Estimates for ideal, clean interfaces

[ML-r²SCAN+rVV10] Sb2TeSe2(0001) covered by PtSi(100) (remark: this method failed a lab check: work of separation): work of separation = 0.59 J/m²
[ML-r²SCAN+rVV10] P4/mmm TaRu(110) on Pm-3m FeNi3(100): work of separation = 5.17 J/m²
[ML-r²SCAN+rVV10] Fe3Al2Si4(001) covered by CoGe(001): work of separation = 4.69 J/m²
[ML-r²SCAN+rVV10] Pt3Sn(111) on Nb2C(01−12) (remark: this method has passed no lab check, and failed one on pairs that react): work of separation = 3.79 J/m²
[ML-r²SCAN+rVV10] ScSb(100) covered by NbGe2(10-10): work of separation = 1.63 J/m²
[ML-r²SCAN+rVV10] Rb2HgO2(001) covered by SrTiO3(110): work of separation = 0.27 J/m²
[ML-r²SCAN+rVV10] GaP(100) covered by HfSi(110) (remark: this method failed a lab check: work of separation): work of separation = 1.91 J/m²
[ML-r²SCAN+rVV10] Pnnm Pd2B(110) on P63/mmc Ti2GaN(0001): work of separation = 4.13 J/m²
[ML-r²SCAN+rVV10] Ni2Si(101) covered by hexagonal C(0001): work of separation = 0.56 J/m²
[ML-r²SCAN+rVV10] Ce(001) on OsB2(210) (remark: this method has passed no lab check, and failed one on pairs that react): work of separation = 3.8 J/m²
[ML-r²SCAN+rVV10] LaRu2(111) covered by NbIr3(111): work of separation = 3.75 J/m²
[ML-r²SCAN+rVV10] Ta2N(10-10) covered by Al(110): work of separation = 3.32 J/m²
[ML-r²SCAN+rVV10] P-3m1 PtSe2(0001) on P41212 TeO2(110) (remark: this method failed a lab check: work of separation): work of separation = 0.24 J/m²
[ML-r²SCAN+rVV10] P6/mmm NbB2(10-11) on Pm-3m TbZn(110): work of separation = 2.87 J/m²
[ML-r²SCAN+rVV10] NaI(110) covered by Co2MnGe(110) (remark: this method failed a lab check: work of separation): work of separation = 0.6 J/m²
[ML-r²SCAN+rVV10] Fm-3m DyH2(111) on Fm-3m Co(110): work of separation = 2.52 J/m²
[ML-r²SCAN+rVV10] I4/mmm Pt2Si(100) on Cmce LaOS(111) (remark: this method failed a lab check: work of separation): work of separation = 0.99 J/m²
[ML-r²SCAN+rVV10] Zn(0001) on MoC(10−10) (remark: this method has passed no lab check, and failed one on pairs that react): work of separation = 2.01 J/m²
[ML-r²SCAN+rVV10] Pm-3m SrTiO3(100) on I-4 ZnAl2Se4(001): work of separation = 1.52 J/m²
[ML-r²SCAN+rVV10] Fe2O3(0001) covered by KErTe2(0001): work of separation = 0.8 J/m²
[ML-r²SCAN+rVV10] P6422 TaSi2(0001) on R-3m Y2C(0001): work of separation = 3.03 J/m²
[ML-r²SCAN+rVV10] CuAl(10-1) covered by Ag(110): work of separation = 2.52 J/m²
[ML-r²SCAN+rVV10] KCuO2(010) covered by MgBr2(0001): work of separation = 0.14 J/m²
[ML-r²SCAN+rVV10] Ca(001) on β-silicon nitride-structured Si3N4(10−10) (remark: this method failed its lab check): work of separation = 2.04 J/m²
[ML-r²SCAN+rVV10] Al(111) on NbN(001) (remark: this method has passed no lab check, and failed one on pairs that react): work of separation = 1.76 J/m²
[ML-r²SCAN+rVV10] I4/mmm Pt2Si(101) on P21/m ZrTe3(10-1): work of separation = 1.26 J/m²
[ML-r²SCAN+rVV10] Rb2SnCl6(100) covered by Ta5B6(010) (remark: this method failed a lab check: work of separation): work of separation = 0.45 J/m²
[ML-r²SCAN+rVV10] Fm-3m ZrN(100) on P4/mcc TaTe4(110): work of separation = 0.93 J/m²
[ML-r²SCAN+rVV10] SrHfO3(010) covered by ZnFe2O4(100): work of separation = 2.26 J/m²
[ML-r²SCAN+rVV10] Pm-3m SrHg(100) on Fd-3m YRh2(100): work of separation = 2.3 J/m²
[ML-r²SCAN+rVV10] Pnna SnWO4(010) on Pnma TaVO5(100): work of separation = 0.28 J/m²
[ML-r²SCAN+rVV10] Ge(110) covered by Cs2HgO2(001): work of separation = 0.29 J/m²